Estimates, from a fitted model

Columns: ML-estimated band gap energy [eV]; ML-estimated high-frequency relative permittivity; ML-estimated average atomic volume [Å³ per atom]
Ca4SSe3 (R-3m) = 3.96, 4.84, 25.3
Rb2NaCeCl6 (Fm-3m) = 3.66, 2.39, 31.6
Li2PS2.92Se0.08 = 3.63, 4.75, 18.16
MgSb2S6 = 1.79, 7.5, 22.9
C2H5Sb3N4SCl4 = 3.29, 3.91, 17.48
CsAl(SnSe3)2 = 2.11, 5.6, 30.9
SmZr2Ag2S7 = 1.50, 8.1, 21.8
AgZnVO4 = 2.42, 4.40, 12.97
Bi3P11O30 = 4.75, 3.04, 13.31
Sn2TeS4 = 1.78, 7.6, 26.2
Ba2Li2SnGeS6 = 2.66, 5.4, 24.3
Al0.75In0.25O = 2.98, 4.41, 12.98
Cs4SeBr6 = 2.49, 3.01, 39.8
Cs2SnI5.44Br0.56 = 1.24, 4.68, 43.9
Mg8BeTe3Se6 = 3.53, 4.69, 26.9
TbTa0.01TiV0.99O6 = 2.79, 4.60, 12.50
Na6CdO4 = 3.00, 2.94, 14.47
La4Ca2H2O9 = 5.10, 3.96, 14.07
La0.05Gd0.95H3 = 2.50, 7.6, 10.22
Y(KSe)3 = 2.62, 3.88, 32.9
Sm2ZrS5 = 1.65, 8.5, 20.6
BaFe1.8Ru0.2As2 = 0.28, 13.3, 20.5
CsHSe (I4/m) = 3.67, 3.46, 29.5
Ca0.94Sr0.06O = 6.70, 3.42, 14.12
Sr1.85Ca0.15NiWO6 = 3.16, 4.28, 12.23
La0.43Gd0.57VO4 = 3.48, 4.09, 14.08
Sr2MnSi2S6O (P-421m) = 3.68, 4.29, 22.6
GePbO2 = 1.89, 6.4, 16.56
Yb3Si2Cl3O7 = 4.05, 3.16, 14.89
SrMgGeSe4 (Fdd2) = 2.41, 5.4, 27.1
GaO = 3.39, 3.95, 14.67
SrCeZn5As5 = 0.51, 13.2, 21.7